compound & symmetry & system & method & change in net magnetisation [Bohr magnetons] \\
\hline
GaO2Si & P1, no. 1 & neutral silicon vacancy defect (Vac_Si), Si-rich conditions & ML-r²SCAN & 0.00 \\
hafnium molybdate & P-31c, no. 163 & neutral oxygen vacancy defect (Vac_O), O-rich conditions & ML-r2SCAN+rVV10 & 0.01 \\
MgSc2O4 & Fd-3m & neutral Mg vacancy, Mg-rich & ML-r²SCAN & 1.59 \\
O4SnTi & Cmmm, no. 65 & neutral titanium vacancy defect (Vac_Ti), Ti-rich conditions & ML-r²SCAN & 0.12 \\